Q: What does ML-r2SCAN give for Y$_2$CSe in P6$_3$/mmc (temperature: 300)?
A: The mean lattice thermal conductivity with one isotope of each element at 300 K by the Boltzmann equation in r2SCAN is 9 W/(m K).

Q: What does ML-r2SCAN give for amorphous Al62S19Y19 oxide (remark: a learned potential made the glass)?
A: The formation energy is -3.1 eV/atom.

Q: What does ML-r²SCAN with HSE06 band edges give for the O-terminated diamond(110)/scandium monoselenide interface (remark: this method failed a lab check)?
A: The electron barrier is 3.6 eV.

Q: What does ML-r²SCAN+rVV10 give for Ag2CdP2S6 in C2/c (remark: without LO-TO splitting)?
A: The highest zone-center phonon is 574 cm⁻¹.

Task: estimate the ML-r²SCAN+rVV10 result for a ruthenium aluminide (110) coating on zircon-structured hafnium silicate (101) (remark: this method failed a lab check).
Answer: work of separation 1.4 J/m²

Q: What does ML-r2SCAN give for a dilute V impurity in bcc Ti?
A: The heat of solution from its element is 0.3 eV.

Q: What does ML-r²SCAN+rVV10 give for amorphous Si48Al41Sr11 oxynitride with 40% N (remark: a learned potential made the glass)?
A: The formation energy is -2.3 eV/atom.

Q: What does ML-r2SCAN give for La$_2$Ag in P4/mmm?
A: The formation energy is -0.2 eV per atom.

Q: What does ML-r²SCAN+rVV10 give for TeS$_2$ in P2$_1$2$_1$2$_1$?
A: The mean lattice thermal conductivity with one isotope of each element at 300 K by the Boltzmann equation in r2SCAN is 1.3 W/(m K).

Task: estimate the ML-r2SCAN result for Tb$_3$ZnIn$_2$ (100) in P4/mmm.
Answer: work function 3.7 eV

Task: estimate the ML-r²SCAN with HSE06 band edges result for the β-Ga$_2$O$_3$(100)/Mg$_2$Cu interface (remark: this method failed a lab check).
Answer: electron barrier 0.1 eV

Q: What does ML-r²SCAN+rVV10 give for a-ZnAlTiO$_x$ (Zn:Al:Ti = 71:24:5) (remark: a learned potential made the glass)?
A: The formation energy is -2.1 eV/atom.